{"formula": "crystalline ReZr on amorphous HfO2 with 7 O/nm² between them", "xc": "ML-r2SCAN", "remark": "a learned potential made the glass; this method failed a lab check", "effective gate work function φ_m,eff [eV]": 3.68}
{"formula": "N12H11ClFeO", "sg": "P21", "xc": "ML-r2SCAN+rVV10", "electron effective mass m* [m_e]": 17.5}
{"formula": "interface of SrHfO₃ with PbZrO₃, strained to BaSnO₃ (001)", "xc": "an ML model of a dielectric-dependent hybrid with spin–orbit coupling", "remark": "this method failed a lab check", "valence-band edge of SrHfO₃ above that of PbZrO₃ [eV]": -1.21}
{"formula": "ML BiOCl supported on TiSe₂", "xc": "ML-r2SCAN+rVV10", "rigid work of separation [J/m²]": 0.22}
{"formula": "interface of NaTaO₃ with Sr₀.₅Ca₀.₅Sn₀.₂₅Ti₀.₇₅O₃, strained to LaAl₀.₅Y₀.₅O₃ (001)", "xc": "an ML model of a dielectric-dependent hybrid with spin–orbit coupling", "remark": "this method failed a lab check", "conduction-band edge of Sr₀.₅Ca₀.₅Sn₀.₂₅Ti₀.₇₅O₃ above that of NaTaO₃ [eV]": -0.18}
{"formula": "Sr₂LaNbO₆(111)", "sg": "C2/m", "case": "from the bulk band edges", "xc": "ML-r2SCAN", "ionization energy [eV]": 5.80}
{"formula": "La₈InSnRu", "sg": "Immm", "xc": "ML-r2SCAN", "estimated energy gap [eV]": 0.00}
{"formula": "Sr₂SiS₄", "sg": "P2₁", "case": "paired Si-on-S and S-on-Si antisites, charge: 0", "xc": "ML-r2SCAN+rVV10", "formation energy of a close antisite pair [eV]": 5.75}
{"formula": "TmZn₂Ge₂(103)", "sg": "I4/mmm", "xc": "ML-r2SCAN", "WF [eV]": 4.20}
{"formula": "CsRbIBrO₆", "sg": "Pnma", "xc": "ML-r2SCAN", "remark": "without LO-TO splitting", "highest Γ-point phonon frequency [cm-1]": 869}
{"formula": "LaZr₂FeGe₅(013)", "sg": "Fddd", "xc": "ML-PBEsol", "surface energy γ [J/m²]": 1.36}
{"formula": "CsHg₂Pb₄(010)", "sg": "Cmmm", "xc": "ML-r2SCAN+rVV10", "WF [eV]": 2.57}
{"formula": "YZn on GaN(0001)", "xc": "ML-r2SCAN", "energy per unit interface area [J/m²]": 0.15}
{"formula": "amorphous B55Al24Y21 oxide", "xc": "ML-r2SCAN+rVV10", "remark": "a learned potential made the glass", "density [g/cm^3]": 3.16}
{"formula": "ML PdSe₂ supported on Ti (10-11)", "xc": "ML-r2SCAN+rVV10", "rigid work of separation [J/m²]": 6.37}
{"formula": "TiN (001) covered by Zr (0001)", "xc": "ML-r2SCAN+rVV10", "remark": "this method failed a lab check", "interfacial work of separation [J/m²]": 2.99}
{"formula": "CsCdP₃O₉", "sg": "Pnma", "xc": "ML-HSE06", "high-frequency dielectric constant": 2.38}
{"formula": "La2PtGa3", "sg": "Fmmm", "case": "neutral Pt vacancy, Pt-rich", "xc": "ML-r2SCAN", "formation energy E_f [eV]": 2.57}
{"formula": "a-Te₇₈Ta₁₃W₉", "xc": "ML-r2SCAN+rVV10", "remark": "a learned potential made the glass", "density [g/cm^3]": 6.58}
{"formula": "Mo(110) on ZrO2(110) (polar orthorhombic hafnia structure)", "xc": "ML-r2SCAN+rVV10 with HSE06 band edges", "Schottky barrier Φ_n [eV]": 1.60}
{"formula": "TiO2-terminated SrTiO₃ (001) covered by RuAl (110)", "xc": "ML-r2SCAN+rVV10", "remark": "this method failed a lab check", "interfacial work of separation [J/m²]": 1.70}
{"formula": "FePt (100)/tetragonal PbTiO₃ (100)", "xc": "ML-r2SCAN+rVV10", "remark": "this method failed a lab check", "interfacial work of separation [J/m²]": 2.06}
{"formula": "AlN (0001)–TiIr interface", "xc": "ML-r2SCAN with HSE06 band edges", "remark": "this method failed a lab check", "Schottky barrier Φ_n [eV]": 2.88}
{"formula": "K₂PbO₃ (potassium metaplumbate)", "sg": "P6₃/mcm", "xc": "ML-r2SCAN", "electron effective mass m* [m_e]": 0.40}
{"formula": "F₁₄H₁₂CdO₈W", "sg": "P2/c", "xc": "ML-r2SCAN+rVV10", "ΔH_f [eV/atom]": -1.67}
{"formula": "bilayer WCu2Te4", "xc": "ML-r2SCAN+rVV10", "remark": "this method failed a lab check", "work of adhesion [J/m²]": 0.338}
{"formula": "AlB2-type YSi₂ (11-20)/hexagonal Ge (0001)", "xc": "ML-r2SCAN+rVV10", "remark": "this method failed a lab check", "interfacial work of separation [J/m²]": 1.53}
{"formula": "Zr₃Ni₆Ta₂", "sg": "P6₃/m", "xc": "ML-r2SCAN", "B_0 [GPa]": 175}
{"formula": "BaPb3Te4", "sg": "Pmmm", "case": "(111) surface", "xc": "ML-r2SCAN+rVV10", "surface energy γ [J/m²]": 0.39}
{"formula": "a-SnO₂-Al₂O₃-Ga₂O₃-B₂O₃ (molar ratio 55.1:18.8:16.7:9.4)", "xc": "ML-r2SCAN+rVV10", "remark": "a learned potential made the glass", "density [g/cm^3]": 5.12}
{"formula": "BaSi (barium monosilicide)", "sg": "Cmcm", "case": "(010)-oriented surface", "xc": "ML-r2SCAN", "WF [eV]": 1.59}
{"formula": "Sb2MgMnO6", "sg": "P21/c", "case": "(10-2) surface", "xc": "ML-r2SCAN", "surface energy γ [J/m²]": 0.60}